1. EuFr2H4 in I4/mmm, #139: ML-r2SCAN+rVV10 shifted to the HSE06 gap direct absorption at 589 nm 2.9 per μm